The material of interest, SrIBr, has an ML-estimated elastic constant C33 of 38.0 gigapascals.
FeMn3C4 displays an ML-estimated volume per atom of 8.75 Å³.
The ML-estimated Debye temperature of Ba0.92Ni4Sb5.57Sn6.43 (room temperature) is 261 kelvins.
Keep in mind that the ML-estimated fundamental gap of Ta2SrP2O11 is 3.97 eV.
The ML-estimated total thermal conductivity characteristic of rhombohedral Yb4P3 (R3c, rhombohedral) is 1.5 W/m·K.
At 300 K, MgBa2As2 has an ML-estimated band gap of 1.40 eV.
Likewise, Cs2Se possesses an ML-estimated bandgap of 3.05 eV.
Lab notebook, p. 12: IO7P5, ML-estimated band gap energy = 4.25 eV
Actually the ML-estimated static dielectric constant of Sc0.85Al0.15N is 38.
The room-temperature ML-estimated lattice contribution to the thermal conductivity of SnScRu2 comes to 18 W/(m K).
Properties of Sb2S0.68Se2.32
ML-estimated forbidden gap: 0.94 eV
"Na3LuV2O8","ML-estimated band gap energy","3.51 electron volts"
Furthermore, PbSeO exhibits an ML-estimated band gap of 1.88 eV.
Q: What is the ML-estimated band-gap energy of Tl4PbSe2.3S0.7?
A: 0.69 eV.
% orthorhombic Sn0.65Ge0.35Se (Pnma, orthorhombic): ML-estimated bandgap = 0.76 eV
As a reference point, Cs0.7K0.3ZnFeCl6 has an ML-estimated modulus of compression of 18 GPa.